# Machine-learning estimates for real and hypothetical materials

Q: What does ML-r2SCAN+rVV10 give for GeTeCl2 (Pnna)?
A: The electron effective mass is 0.68 electron masses.

Q: What does ML-DFT (r2SCAN) give for Al2CO (Pbcn)?
A: The formation energy is -1.44 eV per atom.

Q: What does ML-DFT (r2SCAN) give for amorphous Cu64Si27Sc9 oxide (remark: a learned potential made the glass)?
A: The static dielectric constant is 10.2.

Task: estimate the ML-DFT (r2SCAN) result for a neutral vacancy on the Zr sublattice in AlZr2N (R3m) (at the Zr-rich extreme).
Answer: formation energy 3.59 eV

Task: estimate the ML-DFT (r2SCAN) result for SrSi10Ge15O51 (P21/c) (at T = 300 K).
Answer: isotopically pure lattice thermal conductivity 7.2 W/(m K)

Q: What does ML-hybrid DFT (HSE06) give for Li3Na3H3N (C2/m)?
A: The predicted band gap is 2.41 eV.

Task: estimate the ML-hybrid DFT (HSE06) result for Mo4Nd2BaO16 (C2/c) (remark: 4f levels left out).
Answer: predicted band gap 4.93 eV

Q: What does ML-hybrid DFT (HSE06) give for TaCu2LaBa2O8 (P4/mmm)?
A: The predicted band gap is 2.52 eV.

Task: estimate the ML-DFT (r2SCAN) result for Y2BaS3(0001) (P-3m1).
Answer: work function 2.71 eV

Q: What does ML-DFT (r2SCAN) give for BaRh5P2 (P4/mmm)?
A: The predicted band gap is 0.00 eV.

Q: What does ML-DFT (r2SCAN) give for a neutral vacancy on the Pd sublattice in Ga18PdNd4 (I4/mmm) (at the Pd-rich extreme)?
A: The formation energy is 2.08 eV.

Task: estimate the ML model of a dielectric-dependent hybrid + spin-orbit coupling result for the PbSnO3/CaHfxSn1−xO3 (x = 0.5) heterojunction (substrate: BaSn0.5Ti0.5O3(001)) (remark: this method failed a lab check).
Answer: hole barrier from the first layer into the second 1.05 eV

Q: What does ML-hybrid DFT (HSE06) give for Rb3SO4F (I4/mcm)?
A: The predicted band gap is 6.85 eV.

Q: What does ML-r2SCAN+rVV10 give for a-Y2O3-B2O3-La2O3-HfO2 (molar ratio 33:31.1:24.5:11.3) (remark: a learned potential made the glass)?
A: The Young's modulus is 89 GPa.

Task: estimate the ML-DFT (r2SCAN) result for crystalline Al3Pt on a-Al2O3 (remark: a learned potential made the glass).
Answer: unrelaxed work of separation 1.97 J/m²

Q: What does ML-r2SCAN+rVV10 give for amorphous Ga60Zn31Pb9 oxide (remark: a learned potential made the glass)?
A: The formation energy is -1.86 eV/atom.

Task: estimate the ML-PBE0 result for B on Si's site in Si3N4 (P63/m) (remark: further charges may be stable).
Answer: transition level above valence band (0/-1) 1.01 eV

Q: What does ML-hybrid DFT (HSE06) give for a Si-for-Al substitution in Al3InP4 (P-43m) (remark: further charges may be stable)?
A: The transition level above valence band (+1/0) is 2.35 eV.

Task: estimate the ML-hybrid DFT (HSE06) result for AuCoSc2C (P4/mmm).
Answer: predicted band gap 0.00 eV

Q: What does ML-r2SCAN+rVV10 with HSE06 band edges give for a vacancy on the Se sublattice in AlInBaSe4 (P4/nbm) (at the defect's most favorable μ limit) (remark: further charges may be stable)?
A: The formation energy with Fermi level in mid gap is 1.60 eV.

Task: estimate the ML-r2SCAN+rVV10 with HSE06 band edges result for the TiO2 (101) (I41/amd)/orthorhombic AlInN2 (010) [wurtzite (10-10)] heterojunction, fit 3.
Answer: valence offset (film less substrate) -1.69 eV

Q: What does ML-hybrid DFT (HSE06) give for AgPO3 (C2/m)?
A: The electronic permittivity is 2.96.

Q: What does ML-DFT (r2SCAN) give for MgTiSi2O7 (Pca21)?
A: The static dielectric constant is 9.7.

Q: What does ML-DFT (r2SCAN) give for PbRb2S3 (C2/m)?
A: The electron effective mass is 0.70 electron masses.

Q: What does ML-r2SCAN, quasi-harmonic to first order give for YV2In (Imma)?
A: The mean linear thermal expansion at 300 K by r2SCAN is 11.1 10⁻⁶/K.

Task: estimate the ML-r2SCAN+rVV10 with HSE06 band edges result for 1L PbI2 in contact with NbSe2 (remark: this method failed a lab check).
Answer: electron barrier 1.51 eV

Task: estimate the ML-DFT (r2SCAN) result for PtFe2Zr6 (Immm).
Answer: bulk modulus 113 GPa

Task: estimate the ML-r2SCAN+rVV10 result for VTe4MoAt4 (P-1).
Answer: shear modulus 9.7 GPa

Task: estimate the ML-DFT (r2SCAN) result for Al2SrCl2(0001) (P-3m1).
Answer: work function 4.04 eV

Q: What does ML-r2SCAN+U give for Cu4Mg4Nd4O15 (I41/acd)?
A: The plasma frequency is 1.01 eV.

Task: estimate the ML-r2SCAN+U result for Ag2Fe2GaScS2O14 (P-1) (at T = 300 K).
Answer: isotopically pure lattice thermal conductivity 2.32 W/(m K)

Q: What does ML-r2SCAN+rVV10 with HSE06 band edges give for the cubic CaS (100)/tetragonal BaAl2Te4 (100) heterojunction?
A: The valence offset (film less substrate) is 0.10 eV.